{"formula": "orthorhombic FeAl3", "sg": "No. 63", "case": "(010) face", "xc": "ML-DFT-r2SCAN", "surface energy γ [J m-2]": 1.57}
{"formula": "monoclinic Y3GaN", "sg": "No. 11", "xc": "ML-r2SCAN+rVV10", "ħω_p [eV]": 2.05}
{"formula": "Cd2SeTe (110) covered by Yb3Ge5", "xc": "ML-DFT-r2SCAN", "interfacial energy γ [J m-2]": -0.15}
{"formula": "Cu2MnS3", "sg": "Cc", "xc": "ML-DFT-r2SCAN", "remark": "without LO-TO splitting", "highest phonon wavenumber at q = 0 (without LO–TO splitting) [cm⁻¹]": 350}